Estimates, from a fitted model

ML-estimated elastic constant C11 [GPa]:
EuGdO3 | 232
SnGeO4 | 345
TmH3 | 174
NbSi2Ir4 | 398
CuNi2.8Pb4.2 | 116
NaDySr6O8 | 168
PbMg0.5Nb0.5O3 | 177
Pb3Co0.85Ni0.15Sn2O9 | 185
GaN0.9983Pd0.0017 | 362
La1.3Pr0.7C2.949 | 158
BaZrPbClF7 | 83
NbC2 | 621
KCaF3 | 111
Hf0.98Ta0.02 | 177
Hf0.7Nd0.3O1.909 (Fm-3m) | 314